Surrogate-model predictions

{"compound": "alpha-Al2O3", "space_group": "R-3c, #167", "system": "vanadium in an interstitial position neighboring a Na dopant on an Al site", "method": "ML-estimated HSE06", "remark": "shallow levels aren't counted", "E_CBM - E(-/2-) [eV]": 0.95}